Rough figures, taken from calculations and perturbed at random

approximate HSE06 predicts that a nearest-neighbor pair of sulfur replacing a carbon atom and an aluminum atom occupying a carbon site in C [Fd-3m] has a binding energy (Fermi level at the conduction band's bottom) of 0.24 eV.